{"formula": "Zr2InN(0001) on Ca3Ti2O7(100)", "xc": "ML-r2SCAN+rVV10 with HSE06 band edges", "remark": "this method failed a lab check", "Schottky barrier to the conduction band [eV]": 0.14}
{"formula": "Pd2B(101) on InSiTe3(0001)", "xc": "ML-r2SCAN+rVV10 with HSE06 band edges", "remark": "this method failed a lab check", "Schottky barrier to the conduction band [eV]": 0.13}
{"formula": "PrHg(100) on CaS(100)", "xc": "ML-r2SCAN+rVV10 with HSE06 band edges", "remark": "this method failed a lab check; 4f levels left out", "Schottky barrier to the conduction band [eV]": 0.23}
{"formula": "Cmcm CrB(010) on Fm-3m KI(100)", "xc": "ML-r2SCAN+rVV10 with HSE06 band edges", "remark": "this method failed a lab check", "Schottky barrier to the conduction band [eV]": 1.07}